Surrogate-model predictions

## Pnma CaZrO3(010) on R-3m CaCN2(11-20)
surrogate r2SCAN+rVV10 results
work of separation: 1.06 J/m²

## film of Nb5Se4(110) (I4/m) on BaMg2P2(10-11) (P-3m1)
surrogate r2SCAN+rVV10 results
remark: this method failed a lab check: work of separation
work of separation: 0.81 J/m²

## Pm-3m LaPb3(111) on C2/m Ni3Sn4(001)
surrogate r2SCAN+rVV10 results
work of separation: 1.46 J/m²

## film of AuZn(100) (Pm-3m) on Pr2O2S(01-11) (P-3m1)
surrogate r2SCAN+rVV10 results
remark: this method failed a lab check: work of separation
work of separation: 0.97 J/m²

## P63/mmc ScTe(10-13) on P-3m1 MgI2(0001)
surrogate r2SCAN+rVV10 results
remark: this method failed a lab check: work of separation
work of separation: 0.31 J/m²

## film of Gd2BiO2(001) (I4/mmm) on ZrN(100) (Fm-3m)
surrogate r2SCAN+rVV10 results
work of separation: 1.83 J/m²

## film of NbRu(110) (P4/mmm) on Fe3C(110) (Pnma)
surrogate r2SCAN+rVV10 results
work of separation: 4.38 J/m²

## Im-3m Mo(110) on Imma BaAg2(011)
surrogate r2SCAN+rVV10 results
work of separation: 1.87 J/m²

## film of Pd4Se(100) (P-421c) on CuBSe2(101) (I-42d)
surrogate r2SCAN+rVV10 results
remark: this method failed a lab check: work of separation
work of separation: 2.06 J/m²

## film of YH2(111) (Fm-3m) on Dy(0001) (P63/mmc)
surrogate r2SCAN+rVV10 results
work of separation: 1.98 J/m²

## film of Ni3Sn4(001) (C2/m) on CsHgF3(100) (Pm-3m)
surrogate r2SCAN+rVV10 results
remark: this method failed a lab check: work of separation
work of separation: 1.68 J/m²

## film of CsAu(100) (Pm-3m) on Ba2MgWO6(100) (Fm-3m)
surrogate r2SCAN+rVV10 results
work of separation: 1.13 J/m²

## film of BiTi8O7(010) (Cmmm) on NdRhO3(001) (Pnma)
surrogate r2SCAN+rVV10 results
remark: this method failed a lab check: work of separation
work of separation: 3.01 J/m²

## film of HoTl(110) (Pm-3m) on CrB4(001) (Pnnm)
surrogate r2SCAN+rVV10 results
work of separation: 3.11 J/m²

## film of In(001) (I4/mmm) on YGe(111) (Cmcm)
surrogate r2SCAN+rVV10 results
work of separation: 1.28 J/m²

## film of MnAl(001) (P4/mmm) on Li3NbO4(100) (I-43m)
surrogate r2SCAN+rVV10 results
remark: this method failed a lab check: work of separation
work of separation: 1.33 J/m²